Machine-learning estimates for real and hypothetical materials:

Task: estimate the ML-DFT (r2SCAN) result for neutral V(Rh) in CaIn8RhSr [R-3m, rhombohedral] (in the rhodium-rich limit).
Answer: formation energy 1.97 eV

Task: estimate the ML-r²SCAN, without spin-orbit coupling, over all directions result for BaCa$_2$As$_2$ [P-3m1, no. 164].
Answer: conduction-band effective mass 0.67 m_e

Q: What does ML-r²SCAN with HSE06 band edges give for C on P's site in ZnP2 [P21/c] (in the growth that favours it most) (remark: further charges may be stable)?
A: The formation energy ΔE$_f$ with the Fermi level at the center of the bandgap is 1.81 eV.

Q: What does ML-HSE06 with spin–orbit coupling give for In$_x$Ga$_{1-x}$P (x = 0.25)/Al$_{0.125}$Ga$_{0.875}$As$_{0.8125}$Sb$_{0.1875}$, (001) orientation, at the in-plane lattice constant of InP (remark: this method failed a lab check)?
A: The conduction-band edge of Al$_{0.125}$Ga$_{0.875}$As$_{0.8125}$Sb$_{0.1875}$ above that of In$_{0.25}$Ga$_{0.75}$P is -0.16 eV.

Q: What does ML-r²SCAN+U give for CoMnV$_4$O$_{12}$ [C2, no. 5]?
A: The m$_h$* is 10.9 m_e.

Task: estimate the ML-r²SCAN with HSE06 band edges result for P on Si's site in MgZnSi2Sb4 [I-4] (remark: further charges may be stable).
Answer: donor level (+1/0) above E$_v$ 0.89 eV

Task: estimate the ML-r²SCAN with HSE06 band edges result for a Na self-interstitial ($\mathrm{Na_{i}}$) in Na$_3$TiF$_7$ [Cm, no. 8] (growth conditions giving the lowest defect formation energy) (remark: further charges may be stable).
Answer: formation energy ΔE$_f$ with the Fermi level at the center of the bandgap -1.52 eV

Task: estimate the ML model of the study of adsorption in HSE06+D4 (starting from r²SCAN's structures) result for the (112) surface of Rh2ZrGe [I4/mmm].
Answer: energy of adsorption of CO from the D4-corrected HSE06 hybrid functional -1.80 eV

Q: What does an ML model of the study of adsorption in HSE06 (starting from r²SCAN's structures) give for the (110) face of ZnSnP$_2$ (zinc tin phosphide) [I-42d, no. 122]?
A: The O adsorption energy (HSE06) is 0.78 eV.

Q: What does ML-r²SCAN+rVV10 with HSE06 band edges give for NbRu(101) [P4/mmm] on CaSe(100) [Fm-3m] (remark: this method failed a lab check)?
A: The Schottky barrier height for electrons is 0.52 eV.

Q: What does an ML model of the study of adsorption in HSE06 (starting from r²SCAN+rVV10's structures) give for the (231) Y$_5$Se$_4$ surface [I4/m, no. 87]?
A: The CO adsorption energy (HSE06) is -2.94 eV.

Q: What does ML-DFT (r2SCAN) give for amorphous HfO$_2$ with a Hf$_3$Be overlayer (remark: a learned potential made the glass)?
A: The work of separation with slabs frozen at the interface geometry is 3.87 J m-2.

Task: estimate the ML-DFT (r2SCAN) result for the a-SiO$_2$/a-HfO$_2$ interface with Lu–Eu oxide interlayer (cation ratio 75:25) (remark: a learned potential made the glass; this method failed a lab check; the HfO2 is largely crystalline).
Answer: shift in threshold voltage -0.302 V

Q: What does ML-hybrid DFT (HSE06) give for the (012) surface of Cs3KAu2As2 [Pm] (from the bulk band edges)?
A: The IP is 2.58 eV.

Q: What does ML-DFT (r2SCAN) give for Ba$_2$Pt$_6$SiP [R-3m, no. 166]?
A: The modulus of rigidity is 32.9 GPa.

Task: estimate the ML-r²SCAN and HSE06 result for K$_2$RbO$_9$ [P2$_1$/c, no. 14].
Answer: ion-clamped dielectric constant 2.53